Surrogate-model predictions

## SiO2(100) [P41212] covered by cubic PbS(110)
surrogate r2SCAN+rVV10 results
ideal work of separation: 1.76 J/m^2

## CsCl-type NdZn(110) covered by hexagonal LaZn5(11-21)
surrogate r2SCAN+rVV10 results
ideal work of separation: 2.17 J/m^2

## rhombohedral Ti8C5(01-12) covered by B2 HoMg(100)
surrogate r2SCAN+rVV10 results
ideal work of separation: 2.3 J/m^2

## sinoite-structured Si2N2O(110)–W(110) interface
surrogate r2SCAN+rVV10 results
remark: this method failed its lab check
ideal work of separation: 2.43 J/m^2

## tetragonal NiSi3P4(101) covered by rhombohedral CaSnF6(01-12)
surrogate r2SCAN+rVV10 results
ideal work of separation: 0.58 J/m^2

## tetragonal Ni3P(110) covered by A15 Cr3Si(110)
surrogate r2SCAN+rVV10 results
ideal work of separation: 4.64 J/m^2

## tetragonal Y2BiO2(103) covered by 413 MAX phase AlTi4N3(0001)
surrogate r2SCAN+rVV10 results
ideal work of separation: 2.66 J/m^2

## C2/m TaAs2(20-1) on Fm-3m Na2Te(111)
surrogate r2SCAN+rVV10 results
remark: this method failed a lab check: work of separation
ideal work of separation: 0.43 J/m^2

## I-4 Cu2ZnSnS4(100) on I-42m Cu2WS4(001)
surrogate r2SCAN+rVV10 results
ideal work of separation: 0.21 J/m^2

## cubic AlAs(110) covered by tetragonal FePt(001)
surrogate r2SCAN+rVV10 results
remark: this method failed a lab check: work of separation
ideal work of separation: 2.83 J/m^2

## I4/mmm TaNi2(110) on I4/mmm Cs2HgO2(110)
surrogate r2SCAN+rVV10 results
remark: this method failed a lab check: work of separation
ideal work of separation: 2.58 J/m^2

## orthorhombic GaO2H(100) covered by perovskite Ti3AlC(100)
surrogate r2SCAN+rVV10 results
remark: this method failed a lab check: work of separation
ideal work of separation: 1.44 J/m^2

## cubic PbSe(100) covered by tetragonal InGaSb2(112) [zincblende (110)]
surrogate r2SCAN+rVV10 results
ideal work of separation: 0.38 J/m^2

## tetragonal Nb4O5(101) covered by hexagonal Tm(0001)
surrogate r2SCAN+rVV10 results
ideal work of separation: 3.41 J/m^2

## γ-LiAlO2-structured LiAlO2(100)–Cu3Au(111) interface
surrogate r2SCAN+rVV10 results
remark: this method failed a lab check: a work of adhesion's change between two substrates
ideal work of separation: 0.56 J/m^2

## Pmmn Ag3Sn(100) on P63/mmc Tl(10-11)
surrogate r2SCAN+rVV10 results
ideal work of separation: 1.18 J/m^2

## rhombohedral CaCN2(01-12) covered by hexagonal Dy(10-10)
surrogate r2SCAN+rVV10 results
remark: this method failed a lab check: work of separation
ideal work of separation: 1.13 J/m^2

## orthorhombic HfSi2(021) covered by α-Pt2Si(112)
surrogate r2SCAN+rVV10 results
ideal work of separation: 2.82 J/m^2

## cubic ZnAl2O4(100) covered by orthorhombic Sr2Ta2O7(010)
surrogate r2SCAN+rVV10 results
ideal work of separation: 1.29 J/m^2

## cubic BP(111)B covered by orthorhombic CaSc2O4(100)
surrogate r2SCAN+rVV10 results
ideal work of separation: 1.01 J/m^2

## cubic Mo3Si(100) covered by cubic V3Si(100)
surrogate r2SCAN+rVV10 results
ideal work of separation: 5.12 J/m^2

## tetragonal WB(001) covered by hexagonal Tb(0001)
surrogate r2SCAN+rVV10 results
ideal work of separation: 3.84 J/m^2

## R-3m Ti5Al2C3(0001) on R-3m MgCN2(01-12)
surrogate r2SCAN+rVV10 results
remark: this method failed a lab check: work of separation
ideal work of separation: 1.68 J/m^2

## zinc-blende AlSb(111)A covered by fcc Cu(111)
surrogate r2SCAN+rVV10 results
remark: this method failed a lab check: work of separation
ideal work of separation: 1.8 J/m^2